We used a machine-learned model to estimate what the named method would give for every value below; these are not calculations or measurements. Some random noise has been added.

Applied to interstitial N added to a cluster of three C substituted next to a vacancy in Ge (Fd-3m) (remark: all defects neutral), surrogate HSE06 gives the incremental interstitial binding energy as 3.5 eV.
The surrogate r2SCAN+rVV10 prediction for the relaxed separation work of the CuZn(110)/fluorite-type CoSi2(111) stack with Cl at 0.31 monolayer coverage between the layers (remark: this method has passed no lab check, and failed one on pairs that react) is 0.7 J/m².
The surrogate HSE06 pairwise binding energy for a complex of the Ga-on-Mg substitution and As substituting for O at nearest-neighbour separation in MgO (Fm-3m) (remark: all defects neutral) is 5.09 eV.
What does surrogate HSE06 give for the neutral-pair binding energy of the nearest-neighbour pair of a single Mg atom replacing W and substitutional C on the Se site in monolayer WSe2? 0.5 eV.
Surrogate HSE06 | one S atom in place of a host Si atom with a single Sc interstitial as its nearest neighbour in SiGe | binding energy (neutral pair relative to its separate neutral parts, positive if bound) | 1.65 eV
With surrogate r2SCAN, the segregation energy (dopant energy at the best interface site minus that inside the semiconductor) for the PdGa/Si(110) heterointerface hosting an extra H atom between lattice sites (remark: an idealized interface) is -0.4 eV.
With the surrogate HSE06 functional, the binding energy (separated minus paired, all defects neutral) for a complex of C occupying one O site and an extra Au atom between lattice sites at nearest-neighbour separation in LaAlO3 works out to about 2.0 eV.
Method: surrogate r2SCAN; property: interface segregation energy; structure: an interstitial Cr atom sitting between the amorphous Hf0.7Ga0.3O1.85 film and the SiGe3(001) surface (remark: an idealized interface; a learned potential made the glass); value: -1.0 eV.
We report the surrogate HSE06 defect binding energy (pair and separate parts all uncharged, positive means bound) for Ba at a site normally held by Ge adjacent to C on a host lattice site in Ge (Fd-3m) as 1.09 eV.
For a vacancy on the N sublattice and Al on the B sublattice on neighbouring sites in cubic BN, the binding energy (neutral pair relative to its separate neutral parts, positive if bound) at the surrogate HSE06 level of theory is about 2.56 eV.
The surrogate r2SCAN value of the segregation energy (dopant energy at the best interface site minus that inside the semiconductor) for one Pd atom in an interstitial position at the junction of alpha-FeSi2 (tetragonal) and SiGe(001) (remark: an idealized interface) is -1.5 eV.
The table lists the surrogate HSE06 defect binding energy (pair and separate parts all uncharged, positive means bound) for Si substituting for O with one Cr atom in place of a host Ge atom as its nearest neighbour in rutile GeO2 as -0.09 eV.
According to surrogate HSE06, the defect-pair binding energy (all species neutral, positive for attraction) for the N_i defect with the Cr interstitial as its nearest neighbour in germanium equals about 2.55 eV.
Property: relaxed interfacial work of separation; system: the Nb(110)/rock salt-type TiN(001) boundary decorated with 1.3e15 atoms/cm² of Cl (remark: not checked against measurements); surrogate r2SCAN value: 1.1 J/m².
Result for SiGe, ordered as zinc blende (the real alloy is random) with substitutional Se on the Ge site sitting right next to the Re_Ge substitutional defect, surrogate HSE06 level, pairing energy (isolated neutral defects minus neutral pair, positive if bound): 1.6 eV.
For reference, the surrogate r2SCAN segregation energy per dopant atom for Sb substituting for Si placed at the Pb-on-Si(111) interface (remark: an idealized interface) is -0.98 eV.
